Machine-learning estimates, not calculations

{"compound": "Hf2S(0001)/Cu2O(110) interface", "method": "estimated r²SCAN+rVV10", "remark": "this method failed a lab check: work of separation", "work of separation [J/m²]": 3.93}
{"compound": "ScAs(100)/Mo2N(001) interface", "method": "estimated r²SCAN+rVV10", "work of separation [J/m²]": 2.03}
{"compound": "Pm-3m ThRh3(100) on P6/mmm TaB2(10-11)", "method": "estimated r²SCAN+rVV10", "work of separation [J/m²]": 4.72}
{"compound": "MnS(100)/Sb2Te3(0001) interface", "method": "estimated r²SCAN+rVV10", "work of separation [J/m²]": 0.4}